# Predictions of a model fitted to DFT for possibly hypothetical materials

At the ML-r2SCAN meta-GGA level, SrTi2O5 (011) in C2/c (from the bulk band edges) shows an electron affinity of 3.58 eV.

According to ML-r2SCAN meta-GGA, the (010) surface of LiCaPO4 (lithium calcium orthophosphate) in Cmcm (from the bulk band edges) has an electron affinity of 0.69 eV.

At the ML-r2SCAN meta-GGA level, the (10-11) surface of ZnCO3 (zinc(II) carbonate) in R-3c (from the bulk band edges) shows an electron affinity of 2.84 eV.

At the ML-r2SCAN+U level, the (010) surface of Rb2VSb(P2Sb7) in P2_12_12_1 (from the bulk band edges) shows an electron affinity of 2.99 eV.

According to ML-r2SCAN meta-GGA, La3NbO7 (110) in Cmcm (from the bulk band edges) has an electron affinity of 2.42 eV.

At the ML-r2SCAN+U level, Ruddlesden–Popper Sr2FeO3F (100) (from the bulk band edges) shows an electron affinity of 1.33 eV.

According to ML-r2SCAN meta-GGA, the (001) surface of Fe2Ge2O7 in P21/c (from the bulk band edges) has an electron affinity of 5.71 eV.

At the ML-r2SCAN+rVV10 level, TlAuBr3 (112) in I4/mmm (from the bulk band edges) shows an electron affinity of 5.80 eV.

At the ML-r2SCAN meta-GGA level, the (110) surface of SnGe2Se4 in I-4 (from the bulk band edges) shows an electron affinity of 4.46 eV.

According to ML-r2SCAN+U, the (110) surface of Ba4ZrSn3O12 in Im-3m (from the bulk band edges) has an electron affinity of 3.27 eV.

At the ML-r2SCAN meta-GGA level, the (20-1) surface of Na2O2 (disodium peroxide) in C2/m (from the bulk band edges) shows an electron affinity of 0.20 eV.

At the ML-HSE06 hybrid DFT level, AgCuSb2Se4 (010) in P2_1/m (from the bulk band edges) shows an electron affinity of 4.25 eV.

According to ML-HSE06 hybrid DFT, the (10-10) surface of CaTa2O6 (calcium metatantalate) in P-31m (from the bulk band edges) has an electron affinity of 2.40 eV.

At the ML-r2SCAN meta-GGA level, ordered MgTe0.75S0.25 (0001) in R3m (from the bulk band edges) shows an electron affinity of 3.79 eV.

According to ML-r2SCAN meta-GGA, Al3RhS6 (01-12) in R3 (from the bulk band edges) has an electron affinity of 4.74 eV.

At the ML-HSE06 hybrid DFT level, the (010) surface of Ba2Bi2O2Te3 in C2/m (from the bulk band edges) shows an electron affinity of 3.44 eV.

At the ML-HSE06 hybrid DFT level, Sc2SO2 (122) in Amm2 (from the bulk band edges) shows an electron affinity of 2.92 eV.

According to ML-HSE06 hybrid DFT, the (10-10) surface of RaGa4O7 in P63/m (from the bulk band edges) has an electron affinity of 2.45 eV.

At the ML-r2SCAN+rVV10 level, ordered Mg0.125Zn0.875Te (100) in Cm (from the bulk band edges) shows an electron affinity of 3.49 eV.

According to ML-r2SCAN+U, Na2Mn3Cu5O13 (101) in P2_12_12_1 (from the bulk band edges) has an electron affinity of 5.12 eV.

At the ML-HSE06 hybrid DFT level, ordered Mg0.75Zn0.25Se (100) in P-4m2 (from the bulk band edges) shows an electron affinity of 3.40 eV.

According to ML-HSE06 hybrid DFT, Si2Se3 (20-1) in C2/m (from the bulk band edges) has an electron affinity of 3.52 eV.

At the ML-HSE06 hybrid DFT level, Sr2MgBi2 (111) in Cmc2_1 (from the bulk band edges) shows an electron affinity of 2.49 eV.

According to ML-HSE06 hybrid DFT, perovskite ScRhO3 (100) (from the bulk band edges) has an electron affinity of 3.03 eV.

At the ML-r2SCAN meta-GGA level, SrInAlS4 (041) in Cmcm (from the bulk band edges) shows an electron affinity of 4.01 eV.

At the ML-HSE06 hybrid DFT level, Nd4Ta2O11 (001) in P-1 (from the bulk band edges) (remark: 4f levels left out) shows an electron affinity of 1.49 eV.

At the ML-r2SCAN meta-GGA level, Y2OTe2 (100) in P2_1/c (from the bulk band edges) shows an electron affinity of 3.05 eV.

According to ML-HSE06 hybrid DFT, Ca4B6O13 (110) in I-43m (from the bulk band edges) has an electron affinity of 0.42 eV.

According to ML-r2SCAN meta-GGA, Zn2AlO2N (100) in Cmc2_1 (from the bulk band edges) has an electron affinity of 3.59 eV.

According to ML-r2SCAN+rVV10, KAg3TiS4 (210) in P-43m (from the bulk band edges) has an electron affinity of 3.07 eV.

According to ML-HSE06 hybrid DFT, Ca4GeI4 (10-1) in P2_1/c (from the bulk band edges) has an electron affinity of 2.47 eV.

According to ML-HSE06 hybrid DFT, SrZnAsF (102) in P4/nmm (from the bulk band edges) has an electron affinity of 2.45 eV.